Machine-learning estimates for real and hypothetical materials (not simulated directly):

ML-r2SCAN+rVV10 run on LiAlAs2 (Pca21), temperature: 300 finished: mean lattice thermal conductivity with one isotope of each element at 300 K by the Boltzmann equation in r2SCAN = 4 W/(m K)
ML-r²SCAN run on amorphous Ta59Sr41 oxide (remark: a learned potential made the glass) finished: static dielectric constant = 15
ML-r2SCAN+rVV10 run on Mo (110) deposited on Ru-terminated RuSi (111) (caesium chloride type) (remark: this method failed a lab check) finished: work of separation = 4.3 J/m²
ML-r²SCAN run on crystalline SnN on amorphous Al2O3 with 7 O/nm² between them (remark: a learned potential made the glass; this method failed a lab check) finished: effective work function = 5.4 eV
ML-r2SCAN with HSE06 band edges run on Mg2CdZnTe4 (I-42m), Mg vacancy, in the growth that favours it most (remark: further charges may be stable) finished: formation energy with Fermi level in mid gap = 1.2 eV
ML-r2SCAN+rVV10 run on non-crystalline Al–Ca–Y–O–N (27 at.% Al, 16.4 at.% Ca, 4.8 at.% Y, 27.5 at.% O and 24.4 at.% N) (remark: a learned potential made the glass) finished: Young's modulus = 124 GPa
ML-r2SCAN+rVV10 run on Sr₆Cu₂Bi₃I₃Cl₄ (C2/c) finished: mean electron mass = 0.4 m_e
ML-r2SCAN with HSE06 band edges run on Hf₂N₂S (Immm), dysprosium incorporated on the hafnium sublattice, in the growth that favours it most (remark: further charges may be stable) finished: formation energy with Fermi level in mid gap = 0.7 eV
ML-r²SCAN run on MgBeO₂ (Pna2₁), (120)-oriented surface finished: surface energy = 1.3 J/m2
ML-GGA-PBEsol run on KSrIrWO₆ (F-43m) finished: electronic permittivity = 9
ML-r2SCAN+rVV10 with HSE06 band edges run on hexagonal La (0001) contact on triclinic HfZrO₄ (001) [baddeleyite (001)] (remark: this method failed a lab check) finished: electron barrier = 0.7 eV
ML-r²SCAN run on interface between CoRu and amorphous HfO₂ (remark: a learned potential made the glass) finished: unrelaxed work of separation = 2.0 J/m²
ML-r2SCAN+rVV10 run on non-crystalline CTe (atomic ratio C:Te = 31:69, density 2.515 g/cm³) (remark: a learned potential made the glass) finished: formation energy = 0.3 eV/atom
ML-r²SCAN run on Ba₂CoF₆ (Cmce), (111)-oriented surface, from the bulk band edges finished: ionization energy = 5.4 eV
ML-HSE run on Ba₂CuInS₄ (P1) finished: predicted band gap = 2.5 eV
ML-r²SCAN run on K2PbIn2O6 (C2/m) finished: shear modulus = 37 GPa
ML-r²SCAN run on MoSb on amorphous ZrO2 (remark: a learned potential made the glass) finished: unrelaxed work of separation = 0.4 J/m²
ML-r2SCAN with HSE06 band edges run on PtP₂O₆ (Pmna), bromine incorporated on the oxygen sublattice (remark: further charges may be stable) finished: transition level above valence band (0/-1) = 2.4 eV
ML-HSE run on Th₂N₂Te (P4₂/nmc), (101)-oriented surface, from the bulk band edges finished: ionization energy = 3.9 eV
ML-r2SCAN+rVV10 with HSE06 band edges run on Fe (110) deposited on YVO₄ (110) (zircon type) finished: electron barrier = 0.4 eV
an ML model of the study of adsorption in HSE06 (starting from r2SCAN's structures) run on BeHgO2 (R-3m), (01-12) surface finished: adsorption energy of H by HSE06 = -0.1 eV
ML-r2SCAN+rVV10 run on Fm-3m LiBr(100) on F-43m AlSb(110) (remark: this method failed a lab check) finished: work of separation = 0.2 J/m²
ML-GGA-PBEsol run on Ba₄Pd₄Ge₃ (C2/c) finished: phonon-limited resistivity at 300 K = 149 μΩ cm
ML-r²SCAN run on amorphous Ni54Ta30Al16 oxide (remark: a learned potential made the glass) finished: static dielectric constant = 14
ML-DFT-LDA run on Li₇Mg₈CuAg₈PdAu₇ (P3m1) finished: shear modulus = 28 GPa
ML-HSE run on ScLuGaAlO₆ (P-1) finished: static permittivity = 17
ML-HSE run on amorphous Al58Si42 oxynitride with 10% N (remark: a learned potential made the glass) finished: predicted gap with tail states = 4.8 eV
ML-r2SCAN+U run on FeF₃ (C2/m) (remark: without LO-TO splitting) finished: top optical phonon = 623 cm-1
ML-r²SCAN run on Ru₃Ni₂ (C2/m) finished: plasma frequency = 4.5 eV
ML-r²SCAN run on Ra₃SO₆ (Pma2) finished: electronic permittivity by r2SCAN = 3.4
ML-r²SCAN run on SrRh2Ga2 (I4/mmm) finished: predicted band gap = 0.0 eV
ML-r2SCAN+rVV10 run on amorphous Ge14In3S62Se21 (remark: a learned potential made the glass) finished: formation energy = -0.1 eV/atom